Estimated by a model fitted to DFT

Task: estimate the surrogate r2SCAN+rVV10 result for Fm-3m Ni(110) on R-3c Ni3C(10-14).
Answer: ideal work of separation 4.2 J/m2

Q: What does surrogate r2SCAN+rVV10 give for the LiPb(10-11)/RhTe(10-11) interface?
A: The ideal work of separation is 1.76 J/m2.